| Formula | Space group | System | Theory | Remark | Result |
|---|---|---|---|---|---|
| N24H34O6 | No. 47 | - | ML-r2SCAN+rVV10 shifted to the HSE06 gap | - | estimated onset above band gap 0.119 eV |
| SnPO4 | P21/c | - | ML-r2SCAN + spin-orbit coupling | - | valence spin splitting 0.00 meV |
| Cs3IBr2 | No. 164 | - | ML-HSE06 | - | estimated band gap with spin-orbit coupling 4.68 eV |
| SrYCo2Ir2Pt2 | No. 115 | - | ML-r2SCAN | - | reflectance (450 nm) 54.7 % |
| Sr4ScAg2Sn9Au6 | Amm2 | - | ML-r2SCAN | - | universal anisotropy index 0.29 |
| GeCu2Zn | Fm-3m | - | ML-r2SCAN | - | interband ε2 (5 eV) 7.18 |
| Cu8AlSi2 | No. 71 | - | ML-r2SCAN | - | reflectance (550 nm) 55.7 % |
| RbTiBr3 | No. 12 | - | ML-r2SCAN+U+rVV10 shifted to the HSE06 gap | - | refractive index at long wavelengths 1.84 |
| melt-quenched amorphous Al0.73Hf0.14Ta0.13O1.7 | - | - | ML-r2SCAN+rVV10 | a learned potential made the glass | mean bond length 1.890 Å |
| Cmcm Nb2B3(010)/P4mm PbTiO3(100) | - | - | ML-r2SCAN+rVV10 | - | shortest distance across 2.05 Å |
| Ra4Sc2NbNi5O18 | P21/c | - | ML-r2SCAN+U | - | universal anisotropy index 0.33 |
| Ag4ZrS4 | I-42m | - | ML-r2SCAN+rVV10 and r2SCAN | - | largest clamped film e31f 0.355 C/m² |
| HfSnHg2S3O3 | No. 13 | - | ML-r2SCAN shifted to the HSE06 gap | - | birefringence at 589 nm 0.232 |
| Al6Zn3CuSn2 | P21/m | - | ML-r2SCAN | - | highest plasma frequency 7.45 eV |
| Sc4Al2O9 | No. 165 | - | ML-r2SCAN | - | hydrostatic bulk modulus 204 GPa |
| NbNiCo2 | No. 123 | - | ML-r2SCAN | - | resistivity times mean free path 17.5 ×10⁻¹⁶ Ω m² |
| Mg4Ni2Sn7Rh | No. 140 | - | ML-r2SCAN | - | cohesive energy with spin-orbit coupling 3.22 eV/atom |
| CaCdP4S11 | No. 6 | - | ML-r2SCAN+rVV10 shifted to the HSE06 gap | - | refractive index at 589 nm (along c) 2.35 |
| Ca3Au3In | No. 62 | - | ML-r2SCAN | - | states at the Fermi level 0.468 per eV per atom |
| Immm LiC(011) covered by P-3m1 Mg3Sb2(0001) | - | - | ML-r2SCAN+rVV10 with HSE06 band edges | - | conduction offset (film less substrate) -0.35 eV |
| CaPbO3 | Imma | - | ML-r2SCAN | - | net magnetic moment 0.000 μB per atom |
| PbTaSe2 | No. 187 | - | ML-r2SCAN | - | elastic constant (C44) 3.0 GPa |
| I41/a SrMoO4(001)/Pbam PbZrO3(100), fit 2 | - | - | ML-r2SCAN+rVV10 | - | shortest distance across 2.27 Å |
| HSn4(PF4)3 | No. 161 | - | ML-r2SCAN | - | elastic constant (C33) 14 GPa |
| Mn2GeF6 | No. 14 | - | ML-r2SCAN + spin-orbit coupling | - | r2SCAN gap with the coupling 3.70 eV |
| NaSrLaF6 | P3 | - | ML-r2SCAN + spin-orbit coupling | - | r2SCAN gap with the coupling 7.46 eV |
| AgNiTe4 | C2/m | - | ML-r2SCAN+rVV10 | - | rms Fermi velocity 6.62 ×10⁵ m/s |
| Zn4Ni3Pd13Rh2 | No. 1 | - | ML-r2SCAN | - | log moment slope with log volume 0.77 |
| Li8TaO6 | No. 2 | - | ML-r2SCAN and HSE06 | - | strongest infrared line 469 cm-1 |
| Sr2Nb2O7 (strontium pyroniobate) | No. 227 | - | ML-HSE06 | - | estimated least direct gap 2.83 eV |
| SrS2 (strontium disulfide) | No. 139 | - | ML-r2SCAN | - | electron polaron binding 54 meV |
| La3AgSnO7 | No. 173 | neutral O vacancy defect, O-rich regime | ML-r2SCAN | - | change of net moment 0.00 μB |